# Values estimated by a neural network for real and hypothetical materials

According to ML-r2SCAN, Hf<sub>2</sub>Pt<sub>5</sub>Rh [Pbam] has an estimated band gap of 0.00 eV.
At the ML-r2SCAN level, a crystalline SiWC<sub>2</sub> electrode on amorphous HfO<sub>2</sub> (remark: a learned potential made the glass; this method failed a lab check) shows an effective work function of 4.23 eV.
According to ML-r2SCAN, FMg<sub>5</sub>O<sub>12</sub>V<sub>3</sub> [P-1] (remark: without LO-TO splitting) has a highest optical phonon frequency at Γ of 950 1/cm.
At the ML-r2SCAN level, a neutral Ba vacancy (V<sub>Ba</sub>) in AsBBaF<sub>10</sub> [P2<sub>1</sub>/c] (Ba-rich) shows an energy of formation of 16.10 eV.
According to ML-r2SCAN, MgZn<sub>6</sub>Zr<sub>5</sub> [Immm] has a rigidity modulus of 44.9 GPa.
At the ML-r2SCAN level, Sc3Ni2Si3 [C2/m] shows a Drude plasma energy ħΩ_p of 2.60 eV.
At the ML-r2SCAN level, B<sub>6</sub>Nb<sub>3</sub>Th<sub>2</sub> [Cmmm] shows a Drude plasma energy ħΩ_p of 3.53 eV.
According to ML-r2SCAN, the interchange of one Rh atom and one La atom in LaRh<sub>2</sub>Y [Amm2] (charge: 0) has a site-exchange energy for two neighboring atoms of 3.90 eV.
At the ML-r2SCAN level, Ga<sub>5</sub>ScZr<sub>2</sub> [I4/mmm] shows a compression modulus of 102 GPa.
At the ML-HSE06 + spin-orbit coupling level, the Mg<sub>0.6875</sub>Hg<sub>0.3125</sub>S–AlP<sub>0.5</sub>As<sub>0.5</sub> heterointerface (substrate: GaAs(001)) (remark: this method failed a lab check) shows a CBM of the second layer relative to the first layer of 0.41 eV.
At the ML-r²SCAN+rVV10 level, As<sub>9</sub>Cs<sub>3</sub>Li<sub>2</sub>Si<sub>7</sub>Zn<sub>3</sub> [P-1] shows a rigidity modulus of 23.9 GPa.
According to ML-r2SCAN, the (131) surface of Na2SiS3 [C2/c] has a VBM depth below vacuum of 5.39 eV.
At the ML-r²SCAN+rVV10 level, AlSe<sub>2</sub>Tl(102) [I4/mcm] shows a VBM depth below vacuum of 5.34 eV.
At the ML-r2SCAN level, Ga<sub>5</sub>N<sub>3</sub>S<sub>3</sub> [Cm] shows a compression modulus of 101 GPa.
At the ML-r2SCAN level, the (010) surface of C7H5N3OS [P21/c] (from the bulk band edges) shows a VBM depth below vacuum of 5.63 eV.
At the ML-HSE06 + spin-orbit coupling level, the Ga<sub>0.875</sub>Al<sub>0.125</sub>N–In<sub>0.1875</sub>Al<sub>0.5</sub>Ga<sub>0.3125</sub>N heterointerface (substrate: Al<sub>0.1875</sub>Ga<sub>0.8125</sub>N(0001)) (remark: this method failed a lab check) shows a CBM of the second layer relative to the first layer of -0.15 eV.
At the ML-r²SCAN+rVV10 level, the (041) surface of ScNiAl2 [Cmcm] shows a work function φ of 3.98 eV.
At the ML-r²SCAN+rVV10 with HSE06 band edges level, Mg<sub>2</sub>PN<sub>3</sub> (100) with a CsN<sub>3</sub> (110) overlayer shows a VBM of the film relative to the substrate of -1.95 eV.
According to ML-r²SCAN on a learned potential's paths, interstitial N (N<sub>i</sub>) diffusion in AlLaN<sub>2</sub> [Pmc2<sub>1</sub>] (path: the easiest) has an activation energy for migration of 1.19 eV.
At the ML-r²SCAN, quasi-harmonic to first order level, PbMg8Cd3S12 [P1] shows an α<sub>V</sub>/3 at 300 K (r2SCAN) of 5.0 ppm/K.
According to ML-r²SCAN+rVV10, ordered Cs<sub>0.75</sub>Na<sub>0.25</sub>O<sub>2</sub> [I-42m] has an estimated band gap of 0.83 eV.
According to ML-r²SCAN+rVV10, Sb<sub>2</sub>Ta<sub>5</sub>V(001) [P-4m2] has a surface energy of 2.43 J/m^2.
At the ML-r2SCAN level, VO(SeO4) [C2/c] shows a r2SCAN electronic dielectric constant of 4.82.
According to ML-r2SCAN, As<sub>2</sub>K<sub>2</sub>PPt<sub>4</sub> [I-4m2] has a rigidity modulus of 28.2 GPa.
At the ML-r2SCAN level, a ZrSi<sub>2</sub>/GaN (10-10) Schottky junction shows an interfacial energy of 0.76 J/m^2.
According to ML-r2SCAN, a crystalline Ta<sub>3</sub>Ni electrode on amorphous SiO<sub>2</sub> (remark: a learned potential made the glass) has an unrelaxed interfacial separation energy per unit area of 2.48 J/m^2.
At the ML-r²SCAN+rVV10 level, aluminum niobium scandium oxide glass (Al<sub>0.72</sub>Nb<sub>0.17</sub>Sc<sub>0.11</sub>O<sub>1.67</sub>) (remark: a learned potential made the glass) shows an energy of formation ΔE<sub>f</sub> of -3.21 eV atom⁻¹.
According to ML-r²SCAN+rVV10 with HSE06 band edges, CsN<sub>3</sub> (110) with a Rb<sub>2</sub>O (111) overlayer has a VBM of the film relative to the substrate of 1.94 eV.
According to ML-HSE06, Bi<sub>2</sub>Ce<sub>7</sub>O<sub>24</sub>Ti<sub>2</sub>Y<sub>2</sub> [Cm] has an estimated band gap of 2.87 eV.
According to ML-HSE06, Ca2Ir3PdZn4 [P1] has an estimated band gap of 0.00 eV.
According to ML-HSE06 + spin-orbit coupling, the In<sub>0.1875</sub>Al<sub>0.8125</sub>As<sub>0.1875</sub>P<sub>0.8125</sub>–Ga<sub>0.8125</sub>In<sub>0.1875</sub>As heterointerface (substrate: AlP(001)) (remark: this method failed a lab check) has a CBM of the second layer relative to the first layer of 0.17 eV.
At the ML-r2SCAN level, B<sub>16</sub>IrV<sub>15</sub>(021) [P2/m] shows a work function φ of 4.65 eV.